Learned estimates of DFT results for materials that may not exist

We ran ML-r2SCAN+rVV10 with HSE06 band edges on P6322 Ni3N(0001) on Pnma Sb2Se3(100) (remark: this method failed a lab check) and found that its electron barrier is 0.68 eV.